Ba1 Ga1 Si1 (space group P3m1) by ML-DFT-r2SCAN -> room-temperature resistivity 80 μΩ·cm
La6 Mg1 Ni2 (space group Immm) by ML-DFT-r2SCAN -> room-temperature resistivity 285 μΩ·cm
Bi6 Cd2 Ga1 Sn3 (space group P4/nmm) by ML-DFT-r2SCAN -> room-temperature resistivity 52 μΩ·cm
C4 Cu1 Ti8 (space group C2/m) by ML-DFT-PBEsol -> room-temperature resistivity 79 μΩ·cm
La1 Pd3 Sb2 (space group C2/m) by ML-DFT-r2SCAN -> room-temperature resistivity 83 μΩ·cm
P3 Ti4 (space group I-43d) by ML-DFT-r2SCAN -> room-temperature resistivity 70 μΩ·cm
C1 Sn1 Y3 (space group Cmcm) by ML-DFT-r2SCAN -> room-temperature resistivity 62 μΩ·cm
V3 Zn4 (space group P4₂/nmc) by ML-DFT-r2SCAN -> room-temperature resistivity 39 μΩ·cm
C1 In2 Mg6 (space group Fm-3m) by ML-DFT-r2SCAN -> room-temperature resistivity 16 μΩ·cm
SrPd2Ge2 (space group I4/mmm) by ML-DFT-r2SCAN -> room-temperature resistivity 29 μΩ·cm
K1 Rh2 Zn2 (space group I4/mmm) by ML-DFT-r2SCAN -> room-temperature resistivity 23 μΩ·cm
Au3 Hf1 Pt2 (space group C2/m) by ML-DFT-r2SCAN -> room-temperature resistivity 19 μΩ·cm
Au1 Cr2 Pt2 (space group I4mm) by ML-PBEsol+SOC -> room-temperature resistivity 33 μΩ·cm
Be1 Ge5 Sc2 W1 (space group Amm2) by ML-DFT-r2SCAN -> room-temperature resistivity 46 μΩ·cm
Pd7 S12 Sn4 Te1 (space group P-3m1) by ML-DFT-r2SCAN -> room-temperature resistivity 75 μΩ·cm
Ag1 As2 Sn3 Ti5 (space group P2₁/m) by ML-PBEsol+SOC -> room-temperature resistivity 75 μΩ·cm
Co1 Si1 Zr2 (space group Pmc2₁) by ML-DFT-r2SCAN -> room-temperature resistivity 118 μΩ·cm
C1 Pr1 Rh3 (space group Pm-3m) by ML-DFT-r2SCAN -> room-temperature resistivity 24 μΩ·cm
As1 Ge1 La4 N1 (space group Cmcm) by ML-DFT-r2SCAN -> room-temperature resistivity 134 μΩ·cm
La1 Mg4 Zn1 (space group Cmmm) by ML-DFT-r2SCAN -> room-temperature resistivity 32 μΩ·cm
Hg3 Ho2 Nb3 (space group Pmmm) by ML-DFT-r2SCAN -> room-temperature resistivity 55 μΩ·cm
La2 Rb2 S3 (space group P-6m2) by ML-DFT-r2SCAN -> room-temperature resistivity 45 μΩ·cm
Li1 Mg2 Pr1 Zn2 (space group Cmmm) by ML-DFT-r2SCAN -> room-temperature resistivity 32 μΩ·cm
Dy2 Ga3 Ge3 La8 (space group I4/mmm) by ML-DFT-r2SCAN -> room-temperature resistivity 235 μΩ·cm